KBe4(BO3)3 (P2/c), Hg on B's site
functional: ML-r²SCAN with HSE06 band edges
remark: further charges may be stable
transition level above valence band (+1/0): 1.79 eV

Cr3 Te20 Y5(20-3) surface (Pm, no. 6)
functional: ML-r²SCAN+rVV10
surface energy: 0.42 J/m2

Ru3Hf/ZrO2 interface
functional: ML-DFT (r2SCAN)
remark: a learned potential made the glass; this method failed a lab check
effective work function: 4.20 eV

Ge1 O2 (Pbcn, no. 60), C_O, in the growth that favours it most
functional: ML-r²SCAN with HSE06 band edges
remark: further charges may be stable
formation energy with Fermi level in mid gap: 4.03 eV